Estimates, from a fitted model

Columns: ML-estimated Debye characteristic temperature [K]; ML-estimated total thermal conductivity [W/(m K)]; ML-estimated shear modulus [gigapascals]; ML-estimated atomic volume Ω [Å³]
EuPt2Sb2 170 12.8 26.7 22.2
Heusler HfPd₂Ga 190 8.2 26.8 15.96
LaNbAsO 300 3.84 49.6 18.82
Zr₄Mo₂O 280 4.01 59 17.76
sulfur tetrachloride 150 1.33 4.17 28.2
BeAl₂C₂ 900 22.8 119 10.10
LaN₇ 300 2.94 18.1 14.46
Ce4Ti13Pd9 270 11.7 38.9 18.20